Predictions of a model fitted to DFT for materials that may not exist

With ML-r2SCAN, we obtain for CdScHf2N2 (P63/mmc) a characteristic Debye temperature Θ of 419 K.
Calculations on C2H8I2N4NiSe2 (Cc) with ML-r²SCAN+rVV10 yield a characteristic Debye temperature Θ of 188 K.
With ML-r2SCAN, we obtain for Y3PdZn2 (P63mc) a characteristic Debye temperature Θ of 262 K.
Calculations on Mg2ZrAl (P4mm) with ML-r2SCAN yield a characteristic Debye temperature Θ of 444 K.